Within ML-r²SCAN, tetragonal Ca3SiO5 [I4/m, tetragonal] is found to have a hole effective mass of 3.01 m_0.
Paired Ag-on-Si and Si-on-Ag antisites in orthorhombic Ag2SiO3 [Aem2, orthorhombic] (charge: 0) was studied in ML-r²SCAN, where its formation energy of a close antisite pair equals 4.44 eV.
orthorhombic In-Bi compound In13Bi3 [Amm2, orthorhombic] was studied in ML-GGA-PBEsol, where its bulk resistivity at room temperature equals 44.6 μΩ cm.
Within ML-r²SCAN, Y3RuPd3Si2 [C2/m] is found to have a bulk modulus of 125 GPa.
The (100) face of cubic BaS (barium sulfide) [Fm-3m, cubic] was studied in ML-r²SCAN+rVV10, where its VBM depth below vacuum equals 4.42 eV.
Within ML-r²SCAN, orthorhombic YIn14Si (yttrium indium silicide) [Amm2, orthorhombic] is found to have a free-carrier plasma frequency of 5.12 eV.
amorphous Ga45Si16Se39 was studied in ML-r²SCAN+rVV10 (remark: a learned potential made the glass), where its volumetric mass density equals 4.60 g/cc.
The (211) face of cubic K [Fm-3m, cubic] was studied in ML-r²SCAN, where its surface energy σ equals 0.12 J m⁻².
Y2MgGeC [P4/mmm] was studied in ML-r²SCAN, where its free-carrier plasma frequency equals 1.69 eV.
triclinic MoP4O12 [P-1, triclinic] was studied in ML-r²SCAN+U, where its shear modulus G equals 27.0 GPa.
trigonal W6SnO (tungsten tin oxide) [P-31c, trigonal] was studied in ML-r²SCAN, where its shear modulus G equals 97 GPa.
Within ML-r²SCAN, quasi-harmonic to first order, cubic Cs2NaIrF6 (cesium sodium iridium fluoride) [Fm-3m, cubic] is found to have an average linear CTE at 300 K (r2SCAN) of 27.6 ×10⁻⁶ K⁻¹.
tetragonal RaHfN2 (radium hafnium nitride) [P4/nmm, tetragonal] was studied in ML-r²SCAN, where its lattice contribution to the thermal conductivity at 300 K (directional average, single isotope per element, r2SCAN + BTE) equals 6.6 W/m·K.
Within ML-r²SCAN, a dilute Al dopant in hexagonal Re [P63/mmc, hexagonal] is found to have an enthalpy of solution from the pure element of -0.18 eV.
58SiO2-33TeO2-9SrO glass (mol%) was studied in ML-r²SCAN with HSE06's shift (remark: a learned potential made the glass; this method failed a lab check), where its estimated Tauc gap equals 4.08 eV.
Within ML-r²SCAN+rVV10, the (10-11) face of rhombohedral Te3Se3 [R-3, rhombohedral] is found to have a VBM depth below vacuum of 5.24 eV.
Within ML-r²SCAN, the (211) face of tetragonal Cu-Ga compound Cu8Ga [I4/mmm, tetragonal] is found to have a surface energy σ of 1.68 J m⁻².
hexagonal Cr-Fe-Ga compound CrFe6Ga [P-6m2, hexagonal] was studied in ML-r²SCAN, where its bulk modulus equals 140 GPa.
Within an ML model of a dielectric-dependent hybrid + spin-orbit coupling, KTa0.5Nb0.5O3/K0.5Na0.5Nb0.5Sb0.5O3 on Ba0.5Sr0.5ZrO3(001) (remark: this method failed a lab check) is found to have a valence band discontinuity ΔEv (positive if higher in KTa0.5Nb0.5O3) of 0.37 eV.
The (001) surface of BaPdIn4 [Pmma] was studied in ML-RPBE, where its DFT-RPBE adsorption energy E_ads of H equals 0.05 eV.
amorphous N40Si31H29 at 2.855 g/cm³ was studied in ML-r²SCAN+rVV10 (remark: a learned potential made the glass), where its energy of formation ΔEf equals -0.72 eV per atom.
The (110) face of tetragonal W-Fe-Al compound WFe3Al2 [P4/mmm, tetragonal] was studied in ML-RPBE, where its E_ads of OOH (RPBE) equals 2.60 eV.
monoclinic La5Mo2N6 (lanthanum molybdenum nitride) [C2/m, monoclinic] was studied in ML-r²SCAN, where its bulk resistivity at room temperature equals 107 μΩ cm.
Within ML-r²SCAN+U, Ba4Mn2NbRhO12 [Cmmm] is found to have a CBM effective mass of 1.01 m_0.